Estimates, from a fitted model

Each compound, then its ML-estimated bulk modulus [gigapascals]
H14Mg3Zn4, 33
Ga12Pr, 69
trigonal CdLi2O2 (No. 164), 90
Ba0.4La0.6FeO2.833, 140
SiSrZn, 54
Ba3NbMo0.95W0.05O8.5, 70
BCr3O18V3Y3, 140
LiNi3, 140
TiCo1.9Cu0.1Ge, 190
CrO4Sc2, 170
EuMgO3, 150
Hg0.5Zn0.5Te, 44
potassium hexabromopalladate(IV), 16
VS1.8O0.2, 63
cubic HSn (No. 225), 22
Er2O7Zr2, 170
Cs3LaSb2, 15
Ge2NaPS6, 23
Ca3N4, 79
cubic O4P (No. 216), 12
Si2V6Ge3O25, 53
GaPd2Tm, 120
EuIr2La2, 70
B2FeO4, 180